Machine-learning estimates, not calculations

zinc-blende AlAs, nearest-neighbor pair of a vacant As site and a Li_Al substitution / ML-predicted HSE06 / complex binding energy, Li_Al(-2) + v_As(+1) → Li_Al–v_As(-1) 1.7 eV
α-GaN, Ge_Ga-Sr_Ga pair / ML-HSE06 / binding energy for all-neutral constituents 3.11 eV
bixbyite In2O3, single Fe interstitial in the first coordination shell of the V_In defect / ML-estimated HSE06 / binding energy with the Fermi level at the conduction band's bottom 3.78 eV
HfZrO4 (Pc), Fe_Hf-Be_i pair, an ordered alloy / surrogate HSE06 / binding energy (positive if they attract) (Fermi level at the conduction band's bottom) 0.09 eV
polar orthorhombic HfO2, Sr_Hf substitutional defect with the Cr_i defect as its nearest neighbour / estimated HSE06 / binding energy at E_F = the conduction band's bottom -0.33 eV
diamond cubic Si (Fd-3m), C on Si's site next to Pd on Si's site / ML-predicted HSE06 / equilibrium binding energy at the valence band's top 0.21 eV
3C-GaP, substitutional Fe on the Ga site and one Cd atom in place of a host Ga atom side by side / ML-estimated HSE06 / binding energy (positive if they attract) (Cd_Ga(-1) + Fe_Ga(0) → Cd_Ga–Fe_Ga(-1)) 0.11 eV
theta-Al2O3, complex of K in place of one Al atom and a Mg atom occupying an Al site / estimated HSE06 / complex binding energy for total charge 0 0.9 eV
fluorite CeO2, Al on Ce's site next to Ca on Ce's site / surrogate HSE06 / complex binding energy for total charge +1 1.17 eV
tetragonal GeO2, F_O-Nb_Ge complex / estimated HSE06 / binding energy (positive if they attract) (Fermi level at the valence band's top) -0.4 eV
zinc-blende BAs, Ba on B's site next to C on As's site / estimated HSE06 / association energy for Ba_B(+1) + C_As(-1) → Ba_B–C_As(0) 1.75 eV
diamond-cubic Ge (Fd-3m), In on the Ge site next to Si at a Ge site / ML-predicted HSE06 / binding energy (positive if they attract) (between neutral defects) 0 eV
rutile SnO2, nearest-neighbor pair of Sr in place of one Sn atom and Se on the O site / ML-HSE06 / stabilization energy of the pair in Se_O(+2) + Sr_Sn(0) → Se_O–Sr_Sn(+2) 3.44 eV
3C-SiC, interstitial Fe beside P substituting for Si / ML-predicted HSE06 / complex binding energy, P_Si(+1) + Fe_i(0) → P_Si–Fe_i(+1) 0.05 eV
rutile TiO2, complex of F substituting for O and substitutional W on the Ti sublattice / estimated HSE06 / binding energy evaluated at mid-gap -0.09 eV
wurtzite BeO, substitutional C on the Be sublattice next to Zr on the Be site / surrogate HSE06 / complex binding energy with E_F at the valence band's top -1.9 eV
alpha-quartz SiO2 (P3221), Li_Si-Zr_Si complex / surrogate HSE06 / charge-conserving binding energy for Li_Si(-3) + Zr_Si(0) → Li_Si–Zr_Si(-3) 0.42 eV
Cu2O (Pn-3m), H_i-N_i complex / estimated HSE06 / fixed-charge binding energy (q = +1) 1.18 eV
h-BN, Al_B substitutional defect paired with P occupying one B site at nearest-neighbour distance / ML-predicted HSE06 / binding energy for Al_B(0) + P_B(-1) → Al_B–P_B(-1) 0.95 eV
2H-WSe2, Ba on W's site next to interstitial Ni / estimated HSE06 / association energy for Ba_W(-2) + Ni_i(+1) → Ba_W–Ni_i(-1) 0.98 eV
monoclinic ZrO2, Sr on Zr's site next to interstitial Mn / ML-HSE06 / binding energy (positive if they attract) (Sr_Zr(-2) + Mn_i(0) → Sr_Zr–Mn_i(-2)) 0.3 eV
tetragonal SrTiO3 (I4/mcm), Fe on Ti's site next to Hf on Ti's site / ML-estimated HSE06 / defect-pair binding energy for Fe_Ti(+1) + Hf_Ti(0) → Fe_Ti–Hf_Ti(+1) -0.04 eV
wurtzite ZnO (P63mc), C at a site normally held by O paired with the C_O substitutional defect at nearest-neighbour distance / ML-HSE06 / binding energy (positive if they attract) (C_O(+1) + C_O(+2) → C_O–C_O(+3)) 3.54 eV
crystalline InGaZnO4, with Ga and Zn ordered in rows, first-neighbour pair formed by a single Ti atom replacing Zn and P occupying one O site / surrogate HSE06 / association energy for P_O(+3) + Ti_Zn(+2) → P_O–Ti_Zn(+5) -1.52 eV